# Predictions of a model fitted to DFT for materials that may not exist

ML-r2SCAN meta-GGA run on Zr4RePoO12 (space group P21/c) finished: electronic permittivity = 6.0
ML-HSE06 hybrid DFT run on HfCl4 (space group P2/c, No. 13) finished: electronic permittivity = 3.1
ML-r2SCAN meta-GGA run on C16H12Mn3N2O16 (space group P-1) finished: electronic permittivity by r2SCAN = 3.2
ML-r2SCAN meta-GGA run on AgGaS2 (space group I4/mcm, No. 140) finished: electronic permittivity by r2SCAN = 6.7
ML-r2SCAN meta-GGA run on TlInW3O12 (space group P1) finished: electronic permittivity = 4.7
ML-HSE06 hybrid DFT run on Sc2Te4O11 (space group C2/c, No. 15) finished: electronic permittivity = 4.3
ML-r2SCAN meta-GGA run on Ru(CO3)2 (space group P21/c) finished: electronic permittivity by r2SCAN = 5.4
ML-r2SCANh run on AgScP2O7 (space group C2, No. 5) finished: electronic permittivity = 3.0